According to ML-r2SCAN + SOC, ZnTaSiO5 in No. 14 has a conduction spin splitting coefficient α of 0.000 eV Å.